# Surrogate-model predictions for materials that may not exist (not simulated directly)

1. TaVO3F4 (Cc): ML-DFT-r2SCAN (remark: without LO-TO splitting) highest-frequency Γ mode without LO–TO splitting 1062 cm⁻¹
2. Ga₇Ti₂V₇O₃₂ (P1), (11̄0) slab: ML-DFT-r2SCAN ionization potential 7.75 eV
3. Mg₂CuFeO₆ (P2₁/c): ML-r²SCAN+U E_form -1.66 eV per atom
4. CaBr₂ (010) [Pnnm]/Ga₂AsP (112) [P4̄m2] [zincblende (110)], fit 4: ML-r²SCAN+rVV10 with HSE06 band edges Ev(CaBr₂) - Ev(Ga₂AsP) -2.32 eV
5. Be3Cd12HgSe16 (P-4m2), (114) surface, from the bulk band edges: ML-r²SCAN+rVV10 ionization potential 5.93 eV
6. Sc6CSb2 (Fm-3m), (110) surface: ML-DFT-r2SCAN work function φ 3.17 eV
7. bilayer CoTe: ML-r²SCAN+rVV10 (remark: this method failed a lab check) work of separation 0.368 J m⁻²
8. Li₂BaPbO₄ (I4̄2m): ML-DFT-r2SCAN clamped-ion permittivity ε∞ computed with the r2SCAN functional 4.04
9. ZrO₂ with a RuTi metal gate: ML-DFT-r2SCAN (remark: a learned potential made the glass) unrelaxed W_sep 3.49 J m⁻²
10. cesium silver bismuth iodide double perovskite, point defect Vac_I×, iodine-rich environment: ML-r²SCAN+rVV10 formation energy E_f 1.90 eV
11. Mg₂MnWO₆ (R3): ML-DFT-r2SCAN shear elastic modulus 70 GPa
12. Ba₂Cr₂W₂O₁₁ (Cmcm): ML-DFT-r2SCAN average linear thermal expansion coefficient at 300 K 6.8 10⁻⁶/K
13. Sr3AgGa3 (C2/m), (201) surface: ML-DFT-r2SCAN E_surf 0.59 J m⁻²
14. melt-quenched amorphous 69.6In₂O₃·26.1HfO₂·4.3Ga₂O₃: ML-r²SCAN+rVV10 (remark: a learned potential made the glass) Young's modulus (Y) 113 GPa
15. In₀.₃₁₂₅Ga₀.₆₈₇₅As₀.₇₅Sb₀.₂₅/Zn₀.₅₆₂₅Cd₀.₃₁₂₅Mg₀.₁₂₅Se₀.₃₇₅Te₀.₆₂₅ on In₀.₂₅Ga₀.₇₅As(001): ML-HSE06 with spin–orbit coupling (remark: this method failed a lab check) Ec(Zn₀.₅₆₂₅Cd₀.₃₁₂₅Mg₀.₁₂₅Se₀.₃₇₅Te₀.₆₂₅) - Ec(In₀.₃₁₂₅Ga₀.₆₈₇₅As₀.₇₅Sb₀.₂₅) 0.57 eV
16. Pt₃Sn (111)/SnO2-terminated BaSnO₃ (001) (cubic perovskite type): ML-r²SCAN+rVV10 with HSE06 band edges ΦBn 0.58 eV
17. SmCo₄B (P6/mmm): ML-r²SCAN, quasi-harmonic to first order r²SCAN orientation-averaged coefficient of linear thermal expansion at 300 K 10.9 10⁻⁶/K
18. Sm3SnO6 (R-3), (11-20) surface: ML-DFT-r2SCAN E_surf 0.89 J m⁻²
19. Ag3AlSe3 (P21/c): ML-r²SCAN and r²SCAN+rVV10 ion-clamped dielectric constant 7.73
20. Ti₃Te₄ (P6₃/m), (112̄0) slab: an ML model of the study of adsorption in HSE06+D4 (starting from r²SCAN's structures) H* adsorption energy ΔE_ads (hybrid DFT, HSE06+D4) -0.83 eV
21. K₃Al₃WO₆(PO₄)₂ (P321): ML-DFT-r2SCAN shear elastic modulus 31.9 GPa
22. InₓGa₁₋ₓAs (x = 0.375)/In₀.₁₂₅Al₀.₈₇₅As₀.₅₆₂₅Sb₀.₄₃₇₅ on AlAs₀.₈₇₅Sb₀.₁₂₅(001): ML-HSE06 with spin–orbit coupling (remark: this method failed a lab check) Ec(In₀.₁₂₅Al₀.₈₇₅As₀.₅₆₂₅Sb₀.₄₃₇₅) - Ec(In₀.₃₇₅Ga₀.₆₂₅As) 0.59 eV
23. YLuSc₃Ga₃O₁₂ (P2/m), temp. 300 K: ML-DFT-r2SCAN monoisotopic lattice thermal conductivity 5.7 W/(m·K)
24. SiO₂ (101̄0) [P3₂21]/AgInS₂ (110) [I4̄2d] stack: ML-r²SCAN+rVV10 (remark: this method failed a lab check) work of separation 1.78 J m⁻²